Within ML-r²SCAN, monoclinic BaMnAlGaCu (space group #12) is found to have a longitudinal sound velocity vL of 4.0 km/s.
Within ML-r²SCAN+rVV10, hexagonal BiTeF (space group #186) is found to have a longitudinal sound velocity vL of 2.7 km/s.
Within ML-r²SCAN+U, monoclinic SrCo₂Fe(AsO₄)₃ (space group #8) is found to have a longitudinal sound velocity vL of 5.6 km/s.
hexagonal Sr₁₁Al₂Cu₆W₁₀ (space group #186) was studied in ML-r²SCAN, where its longitudinal sound velocity vL equals 3.6 km/s.
orthorhombic Zr₄Ru₃Cu (space group #47) was studied in ML-r²SCAN, where its longitudinal sound velocity vL equals 5.4 km/s.
Zr3Co4Sn2Si2 (space group Immm) was studied in ML-r²SCAN, where its longitudinal sound velocity vL equals 5.9 km/s.
cubic KTl₂ScF₆ (space group #225) was studied in ML-r²SCAN, where its longitudinal sound velocity vL equals 3.3 km/s.
monoclinic Ta₂Nb₇W₃C₉ (space group #15) was studied in ML-r²SCAN, where its longitudinal sound velocity vL equals 6.9 km/s.
tetragonal SrMnSb₂ (space group #129) was studied in ML-r²SCAN+rVV10, where its longitudinal sound velocity vL equals 3.8 km/s.
tetragonal Zr₄TiSn₂C₃ (space group #127) was studied in ML-r²SCAN, where its longitudinal sound velocity vL equals 6.3 km/s.
tetragonal LiBi (space group #129) was studied in ML-r²SCAN+rVV10, where its longitudinal sound velocity vL equals 2.5 km/s.
Within ML-r²SCAN, orthorhombic LaNdPa₂O₈ (space group #65) is found to have a longitudinal sound velocity vL of 5.7 km/s.
tetragonal ORh₂P₂ (space group #129) was studied in ML-r²SCAN, where its longitudinal sound velocity vL equals 6.1 km/s.
Y2PtGa3 (space group P-6m2) was studied in ML-r²SCAN, where its longitudinal sound velocity vL equals 4.6 km/s.
Within ML-r²SCAN, hexagonal Sr₁₆Mg₇ScIn₂₄Pt₃₂ (space group #191) is found to have a longitudinal sound velocity vL of 3.5 km/s.
orthorhombic Y₂Zn₇Ge₄Ir₃Rh₆ (space group #63) was studied in ML-r²SCAN, where its longitudinal sound velocity vL equals 5.0 km/s.
monoclinic CdSi₂Ge₂N₆ (space group #11) was studied in ML-r²SCAN, where its longitudinal sound velocity vL equals 7.6 km/s.
tetragonal Al₄Co₃Pd₇Pt₄ (space group #139) was studied in ML-r²SCAN, where its longitudinal sound velocity vL equals 4.9 km/s.
Within ML-r²SCAN, triclinic Ni₂In₁₃ (space group #2) is found to have a longitudinal sound velocity vL of 3.1 km/s.
Within ML-r²SCAN, orthorhombic SrZnAl₂ (space group #63) is found to have a longitudinal sound velocity vL of 5.1 km/s.
Y8MnAl2In2CuAg2 (space group Cm) was studied in ML-r²SCAN, where its longitudinal sound velocity vL equals 4.3 km/s.
tetragonal O₃MoCu₂ (space group #123) was studied in ML-r²SCAN, where its longitudinal sound velocity vL equals 5.7 km/s.
Within ML-r²SCAN, ZrNiY5 (space group P4/mmm) is found to have a longitudinal sound velocity vL of 4.1 km/s.
tetragonal Nd₉Te₈Se₄ (space group #99) was studied in ML-r²SCAN, where its longitudinal sound velocity vL equals 3.8 km/s.
tetragonal Cu₂AlAsSe₄ (space group #121) was studied in ML-r²SCAN+rVV10, where its longitudinal sound velocity vL equals 4.1 km/s.
Within ML-r²SCAN, rhombohedral Ba₂PtHfGa₆ (space group #166) is found to have a longitudinal sound velocity vL of 3.9 km/s.
Within ML-r²SCAN+U, orthorhombic CeInO₃ (space group #62) is found to have a longitudinal sound velocity vL of 5.8 km/s.
Within ML-r²SCAN, tetragonal YPd₂Sb₂ (space group #129) is found to have a longitudinal sound velocity vL of 3.8 km/s.
tetragonal Ni₇AlSi₂ (space group #139) was studied in ML-r²SCAN, where its longitudinal sound velocity vL equals 6.6 km/s.
Within ML-r²SCAN+U, Cu2Fe3HP6O22 (space group P-1) is found to have a longitudinal sound velocity vL of 6.7 km/s.
tetragonal Rh₈Ir₂Pt (space group #123) was studied in ML-r²SCAN, where its longitudinal sound velocity vL equals 5.8 km/s.
tetragonal TiMg₄Mn₅ (space group #123) was studied in ML-r²SCAN, where its longitudinal sound velocity vL equals 5.1 km/s.